Estimates only: a machine-learned model predicted what each named method would give, and no value below is a calculation or measurement. Some random noise has been added.

For K(110) bonded to Hf-terminated HfB2(0001) with 5.4 atoms of aluminum per square nanometre in between (remark: not checked against measurements), ML-r2SCAN gives the impurity-modified work of separation as 0.91 J/m2.
For the binding energy E_b (neutral defects, positive if bound) of a silicon dopant on a tungsten site complexed with a silicon dopant on a sulfur site in 2H-WS₂, ML-HSE06 yields 1.3 eV.
Note on an adsorbed sodium atom with substitutional fluorine on the S site as its nearest neighbour in single-layer MoS2 (remark: all defects neutral): pairwise binding energy with ML-HSE06 is about 1.0 eV.
In the ML-HSE06 description of a Sc_i-Si_Ge pair in quartz-type GeO2, the Eb (neutral defects, isolated defects minus complex) is about 0.9 eV.
System: the Co-W pair (Co_Zr–Wᵢ) in monoclinic ZrO₂ (P2₁/c); functional: ML-HSE06; pair binding energy (positive means attraction) for neutral defects: 6.7 eV.
